README: all listed values are machine-learned estimates of what the stated method would give and should not be cited as calculations or measurements. Some random noise has been added.

If ML-DFT-HSE06 is used for Na on Al's site next to Sb on Al's site in theta-Al2O3 (C2/m), the resulting binding energy (positive if they attract) (between neutral defects) is 7.12 eV.
For a copper dopant on a gallium site paired with the platinum interstitial in CuAu-I ordered InGaAs2 (P-4m2, No. 115, ordered alloy phase), the pair binding energy for neutral defects (energy released on pairing) at the ML-DFT-HSE06 level of theory is 1.3 eV.
If ML-DFT-HSE06 is used for the Hf_i-H_As complex in zinc-blende gallium arsenide (F-43m), the resulting Eb for neutral pair from neutral constituents (positive means attraction) is 2.07 eV.
Evaluating the pairing energy (positive = bound) for neutral pair from neutral constituents for the (Scᵢ + Vac_O) complex in beta-gallium oxide with ML-DFT-HSE06 gives about 1.07 eV.
If ML-DFT-HSE06 is used for Ti on Sn's site next to interstitial Co in rutile SnO2 (P42/mnm), the resulting complex binding energy (neutral defects, positive = bound) is 1.2 eV.
Modelling interstitial Ag next to interstitial Zn in CuAu-I ordered InGaAs2 (P-4m2, an ordered alloy) with ML-DFT-HSE06, one finds that the pairing energy (isolated defects minus complex) for neutral defects is 0.7 eV.
The ML-DFT-HSE06 value of the pair binding energy (> 0 is attractive) for neutral pair from neutral constituents for Ni on the Zn site neighboring vanadium on the Zn site in cubic ZnTe is about 1.5 eV.
